Ba3Ni3N4 (space group No. 7) | ML-HSEsol | estimated VBM–CBM gap 1.28 eV
Si2Te3S (space group No. 8) | ML-GW (G₀W₀@r²SCAN) | estimated VBM–CBM gap 2.13 eV